# Learned estimates of DFT results for known or invented materials (not simulated directly)

cubic ZnS(110) covered by tetragonal Hf3Ge2(110), lattice match 3 | ML-r²SCAN+rVV10 with HSE06 band edges (remark: this method failed a lab check) | Schottky barrier Φn: 1.00 eV
trigonal SrMg2N2(0001) covered by bcc Cr(110) | ML-r²SCAN+rVV10 with HSE06 band edges (remark: this method failed a lab check) | Schottky barrier Φn: 1.81 eV
cubic RbCl(110) covered by tetragonal FePt(100), lattice match 3 | ML-r²SCAN+rVV10 with HSE06 band edges (remark: this method failed a lab check) | Schottky barrier Φn: 2.05 eV
grossite CaAl4O7(11-1) covered by orthorhombic Y3Ge4(001) | ML-r²SCAN+rVV10 with HSE06 band edges (remark: this method failed a lab check) | Schottky barrier Φn: 1.45 eV
orthorhombic GeSe(001) covered by CsCl-type PrMg(110) | ML-r²SCAN+rVV10 with HSE06 band edges (remark: this method failed a lab check; 4f levels left out) | Schottky barrier Φn: 0.70 eV
half-Heusler YNiSb(110) covered by orthorhombic PtSi(011) | ML-r²SCAN+rVV10 with HSE06 band edges (remark: this method failed a lab check) | Schottky barrier Φn: 0.20 eV
distorted antiperovskite Ca3AsN(110) covered by face-centered cubic Al(111) | ML-r²SCAN+rVV10 with HSE06 band edges (remark: this method failed a lab check) | Schottky barrier Φn: 1.21 eV
anosovite-type Ta3N5(110) covered by TaN(11-20) (P-62m) | ML-r²SCAN+rVV10 with HSE06 band edges (remark: this method failed a lab check) | Schottky barrier Φn: 0.79 eV
Pmmn Ag3Sn(100) on Cmcm YBO3(100) | ML-r²SCAN+rVV10 with HSE06 band edges (remark: this method failed a lab check) | Schottky barrier Φn: 3.44 eV
trigonal SrSb2O6(10-11) covered by face-centered cubic Au(111) | ML-r²SCAN+rVV10 with HSE06 band edges (remark: this method failed a lab check) | Schottky barrier Φn: 1.70 eV
orthorhombic SiSe2(010) covered by face-centered cubic Pt(110), lattice match 2 | ML-r²SCAN+rVV10 with HSE06 band edges (remark: this method failed a lab check) | Schottky barrier Φn: 1.06 eV
tetragonal Sr3SiO5(101) covered by orthorhombic ZrPtGe(001) | ML-r²SCAN+rVV10 with HSE06 band edges (remark: this method failed a lab check) | Schottky barrier Φn: 2.25 eV
rhombohedral NaInS2(10-14) covered by orthorhombic NiSi(001) | ML-r²SCAN+rVV10 with HSE06 band edges (remark: this method failed a lab check) | Schottky barrier Φn: 0.41 eV
cubic Ca3SnO(100) covered by cubic ScAl3(111) | ML-r²SCAN+rVV10 with HSE06 band edges (remark: this method failed a lab check) | Schottky barrier Φn: 0.76 eV
Fm-3m Ni(111) on Ima2 Sr2In2O5(100) | ML-r²SCAN+rVV10 with HSE06 band edges (remark: this method failed a lab check) | Schottky barrier Φn: 1.12 eV
chalcopyrite MgGeAs2(100) covered by fcc Cu(111) | ML-r²SCAN+rVV10 with HSE06 band edges (remark: this method failed a lab check) | Schottky barrier Φn: 0.91 eV